According to ML-r²SCAN+rVV10, the (201) surface of AgBrF4 [Cmm2] has a valence band maximum below the vacuum level of 7.31 eV. According to ML-DFT (r2SCAN), the (201) surface of tetragonal ordered Ge0.75Si0.25O2 [No. 113] has a valence band maximum below the vacuum level of 7.94 eV. At the ML-r²SCAN+rVV10 level, the (010) surface of triclinic Sr2CSnN4 [No. 2] shows a valence band maximum below the vacuum level of 3.45 eV. According to ML-r²SCAN+rVV10, the (102) surface of tetragonal LiFe2AlTe4 [No. 121] has a valence band maximum below the vacuum level of 5.06 eV. At the ML-DFT (r2SCAN) level, the (302) surface of CuAsS2 [Pnma] shows a valence band maximum below the vacuum level of 4.97 eV. According to ML-r²SCAN+U, the (001) surface of monoclinic GeBi2O5 [No. 15] has a valence band maximum below the vacuum level of 6.08 eV. According to ML-DFT (r2SCAN), the (11-1) surface of monoclinic HgBaO2 [No. 12] has a valence band maximum below the vacuum level of 4.47 eV. At the ML-r²SCAN+rVV10 level, the (010) surface of orthorhombic Li2TiS3 [No. 36] shows a valence band maximum below the vacuum level of 6.27 eV. At the ML-DFT (r2SCAN) level, the (10-14) surface of rhombohedral SrZr(AcO3)2 [No. 148] shows a valence band maximum below the vacuum level of 5.10 eV. At the ML-DFT (r2SCAN) level, the (0001) surface of trigonal Be3Se2S [No. 164] shows a valence band maximum below the vacuum level of 6.18 eV. At the ML-r²SCAN+rVV10 level, the (011) surface of orthorhombic monopotassium cyanamide [No. 19] shows a valence band maximum below the vacuum level of 4.69 eV. According to ML-r²SCAN+U, the (0001) surface of trigonal Ni6Fe2O9 [No. 162] has a valence band maximum below the vacuum level of 4.95 eV. According to ML-r²SCAN+U+rVV10, the (10-10) surface of trigonal Ni3C2O5(OH)4 [No. 157] has a valence band maximum below the vacuum level of 6.00 eV. According to ML-DFT (r2SCAN), the (100) surface of cubic Ni2HfO4 [No. 227] has a valence band maximum below the vacuum level of 5.93 eV. According to ML-DFT (r2SCAN), the (100) surface of orthorhombic palladium(II) metaarsenate [No. 53] has a valence band maximum below the vacuum level of 7.12 eV. According to ML-r²SCAN+rVV10, the (111) surface of cubic disodium selenide [No. 225] has a valence band maximum below the vacuum level of 4.17 eV.